A fitted model's guesses for materials that may not exist (not simulated directly).

Q: What does ML-r2SCAN give for the (201) surface of ZrZn2Ga3 (Cmmm)?
A: The surface energy per unit area is 1.13 J/m2.

Task: estimate the ML-r2SCAN result for the (0001) face of magnesium gallium cobalt nitride Mg8GaCo15N17 (R-3m).
Answer: surface energy per unit area 1.49 J/m2

Task: estimate the ML-r2SCAN result for the KBaPS4(001) surface (Pnma).
Answer: surface energy per unit area 0.24 J/m2

Q: What does ML-r2SCAN give for the (102) face of Sc2PdCu2 intermetallic (I4/mmm)?
A: The surface energy per unit area is 1.56 J/m2.

Task: estimate the ML-r2SCAN result for the (0001) surface of Ga3PbNiS (P3m1).
Answer: surface energy per unit area 0.18 J/m2

Q: What does ML-r2SCAN give for the (001) face of lead niobium oxide Pb4Nb4O11 (P4/mmm)?
A: The surface energy per unit area is 0.58 J/m2.

Task: estimate the ML-r2SCAN result for the (201) face of VPdGa intermetallic (Pnma).
Answer: surface energy per unit area 1.68 J/m2

Task: estimate the ML-r2SCAN result for the (110) face of Ta4Ni5Sn5 intermetallic (I-4).
Answer: surface energy per unit area 1.99 J/m2